Ce(AsO4)F (space group Pnma) was studied in ML-r²SCAN, where its A$_{U}$ equals 1.88.